Compound, Theory, Remark, Work of separation [J/m²]
Ce(111) in contact with W-terminated W2B(001), ML-r2SCAN+rVV10, this method failed a lab check, 3.71